Ge$_{0.25}$Sb$_{0.32}$S$_{0.43}$ glass; ML-r2SCAN+rVV10 (remark: a learned potential made the glass); density 4.34 g/cm³
Ag$_{0.36}$Ge$_{0.04}$Si$_{0.04}$Te$_{0.56}$ glass; ML-r2SCAN+rVV10 (remark: a learned potential made the glass); density 6.92 g/cm³
Ti$_{0.47}$In$_{0.38}$Te$_{0.15}$ glass; ML-r2SCAN+rVV10 (remark: a learned potential made the glass); density 6.23 g/cm³
amorphous Te41Ge6Se46S7; ML-r2SCAN+rVV10 (remark: a learned potential made the glass); density 4.86 g/cm³